Estimated by a model fitted to DFT

When the complex formed by Zn-site Na and the Cl interstitial in zinc-blende ZnS (space group F-43m) is calculated with ML-predicted HSE06, the binding energy (positive if they attract) (Fermi level at the conduction band's bottom) is -0.02 eV.
When the complex formed by O-site F and Hf-site Ga in zircon-type hafnium(IV) silicate is calculated with ML-HSE06, the binding energy (positive if they attract) (between neutral defects) is 6.46 eV.
We ran ML-predicted HSE06 on the complex formed by C-site Cl and Si-site Y in 4H-carborundum and found that its binding energy (positive if they attract) (Cl_C(-1) + Y_Si(-1) → Cl_C–Y_Si(-2)) is 0.84 eV.
We ran ML-estimated HSE06 on the complex formed by Si-site Nb and the H interstitial in β-trisilicon tetranitride and found that its binding energy (positive if they attract) (Nb_Si(-1) + H_i(-1) → Nb_Si–H_i(-2)) is 0.52 eV.
We ran ML-predicted HSE06 on the complex formed by O-site S and the Cl interstitial in monoclinic zirconium(IV) oxide and found that its binding energy (positive if they attract) (between neutral defects) is 0.47 eV.
When Hf on In's site next to Y on In's site in zinc-blende InP (space group F-43m) is calculated with ML-predicted HSE06, the binding energy (positive if they attract) (Fermi level at mid-gap) is 0.02 eV.
We ran ML-predicted HSE06 on Mo on W's site next to Si on W's site in 2H-WSe2 (space group P63/mmc) and found that its binding energy (positive if they attract) (Mo_W(0) + Si_W(-2) → Mo_W–Si_W(-2)) is -0.18 eV.
When the complex formed by Hf-site K and the N interstitial in monoclinic hafnium(IV) oxide (space group P21/c) is calculated with ML-predicted HSE06, the binding energy (positive if they attract) (K_Hf(-3) + N_i(+1) → K_Hf–N_i(-2)) is 1.83 eV.
When the complex formed by B-site C and B-site Si in boron nitride (space group F-43m) is calculated with ML-predicted HSE06, the binding energy (positive if they attract) (between neutral defects) is 2.17 eV.
When the complex formed by a substitutional Se atom and the Co interstitial in elemental silicon-I is calculated with estimated HSE06, the binding energy (positive if they attract) (Fermi level at the conduction band's bottom) is 0.63 eV.
We ran surrogate HSE06 on the complex formed by Zn-site Ag and Zn-site Mn in wurtzite zinc monoxide (space group P63mc) and found that its binding energy (positive if they attract) (Ag_Zn(-1) + Mn_Zn(0) → Ag_Zn–Mn_Zn(-1)) is 0.14 eV.
When the complex formed by a substitutional Be atom and the vanadium interstitial in diamond (carbon) is calculated with ML-predicted HSE06, the binding energy (positive if they attract) (Be_C(-1) + vanadium_i(+1) → Be_C–vanadium_i(0)) is 4.81 eV.
When the complex formed by Al-site Cd and Al-site Y in w-aluminium nitride is calculated with ML-estimated HSE06, the binding energy (positive if they attract) (between neutral defects) is 0.08 eV.
When the complex formed by a Se vacancy and the F interstitial in zinc-blende ZnSe (space group F-43m) is calculated with surrogate HSE06, the binding energy (positive if they attract) (Fermi level at the valence band's top) is 1.06 eV.
When interstitial Cu next to interstitial Li in diamond-cubic Ge (space group Fd-3m) is calculated with estimated HSE06, the binding energy (positive if they attract) (Cu_i(+1) + Li_i(+1) → Cu_i–Li_i(+2)) is -0.13 eV.
We ran ML-HSE06 on the complex formed by Mg-site Sc and Mg-site Sr in B1 magnesium monoxide and found that its binding energy (positive if they attract) (Sc_Mg(0) + Sr_Mg(0) → Sc_Mg–Sr_Mg(0)) is 0.08 eV.
When Ge on Al's site next to interstitial Li in alpha-Al2O3 (space group R-3c) is calculated with ML-predicted HSE06, the binding energy (positive if they attract) (Fermi level at mid-gap) is -0.38 eV.
We ran ML-estimated HSE06 on the complex formed by In-site Sc and an In vacancy in bixbyite diindium trioxide and found that its binding energy (positive if they attract) (between neutral defects) is 0.28 eV.
We ran estimated HSE06 on the complex formed by Ga-site Hf and N-site O in wurtzite gallium mononitride and found that its binding energy (positive if they attract) (between neutral defects) is -0.25 eV.
We ran estimated HSE06 on the complex formed by a Zr-on-O antisite and the H interstitial in ordered Hf0.5Zr0.5O2 (space group Pc) (an ordered alloy) and found that its binding energy (positive if they attract) (Zr_O(0) + H_i(+1) → Zr_O–H_i(+1)) is 1.13 eV.
We ran ML-HSE06 on the complex formed by Y-site C and an Y vacancy in cubic yttrium sesquioxide (space group Ia-3) and found that its binding energy (positive if they attract) (C_Y(+1) + v_Y(+1) → C_Y–v_Y(+2)) is 1.47 eV.
We ran surrogate HSE06 on a silicon–zirconium divacancy in zircon (ZrSiO4) and found that its binding energy (positive if they attract) (between neutral defects) is 1.8 eV.
We ran ML-HSE06 on the complex formed by Te-site I and Cd-site Mg in sphalerite-type cadmium(II) telluride and found that its binding energy (positive if they attract) (Fermi level at the conduction band's bottom) is 0.15 eV.
When the complex formed by Ca-site K and F-site S in fluorite calcium difluoride is calculated with ML-predicted HSE06, the binding energy (positive if they attract) (K_Ca(+1) + S_F(+3) → K_Ca–S_F(+4)) is 2.32 eV.